A fitted model's guesses:

compound, space group, case, method, remark, result
V(110) on top of AlF3(10−10), -, -, ML-r²SCAN+rVV10 with HSE06 band edges, -, n-SBH 3.51 eV
amorphous Ba2Ga2O5 on Si, -, -, ML-r²SCAN with hybrid band edges, a learned potential made the glass; this method failed a lab check, conduction band offset (insulator relative to the semiconductor) 0.84 eV
Er2Mg2O7, Fd-3m, "neutral O vacancy, O-rich", ML-r²SCANh, -, defect formation energy -0.05 eV
Bi(0001) on top of Ti-terminated CaTiO3(010), -, -, ML-r²SCAN+rVV10 with HSE06 band edges, -, n-SBH 0.79 eV